These calculated values have been blurred a little, so none is exact.

For phosphorus (010) on top of CdZnTe₂ (100) [zincblende (110)], we find the approximate r2SCAN+rVV10 with HSE06 band edges ΔE_v (P relative to CdZnTe₂) to be 0.3 eV.
The approximate PBE0 result for the pairing energy for Sc_{Al}[0] + Si_{Al}[+] → (Sc_{Al}–Si_{Al})[+] (energy released on pairing) of the scandium-silicon pair (Sc_{Al}–Si_{Al}) in AlN is about 0.35 eV.
If you need the trap level E_t − E_v (3-/2-) for a beryllium divacancy (V_{Be}–V_{Be}) in wurtzite BeO (P6₃mc, #186) (remark: v_Be–v_Be(-3) may not be converged; v_Be–v_Be can rearrange into a lower defect), approximate PBE0 gives about 3.4 eV.
The segregation free energy at grain boundaries (ΔF_seg) obtained with approximate DFT-r2SCAN for the Ti(vanadium) alloy at 600 K is about -0.22 eV.
Property: ΔE_c (SiC relative to PbS); system: 6H silicon carbide (101̄0) on top of lead sulfide (100); approximate r2SCAN+rVV10 with HSE06 band edges value: about 0.7 eV.
With the approximate HSE06 with spin–orbit coupling functional, the ΔE_v (Al₀.₈₇₅Ga₀.₁₂₅P relative to AlAs₀.₁₈₇₅P₀.₈₁₂₅) for the Al₀.₈₇₅Ga₀.₁₂₅P–AlAs₀.₁₈₇₅P₀.₈₁₂₅ heterointerface, (001) orientation, at the in-plane lattice constant of Al₀.₈₇₅Ga₀.₁₂₅P works out to -0.04 eV.
